ML-PBEsol predicts that the (0001) surface plane of Ti2Cr3Ge3 [P63/mcm] has a work function of 3.89 eV. ML-r2SCAN gives the (1 1 1) surface plane of Ni2Ta5Si [Fmmm] a work function of 4.11 eV.